A fitted model's guesses for real and hypothetical materials:

compound; space group; method; lattice vibrational free energy at 50 K [meV/atom]
Ca2AlTaO6; R3; ML-r²SCAN; 68.8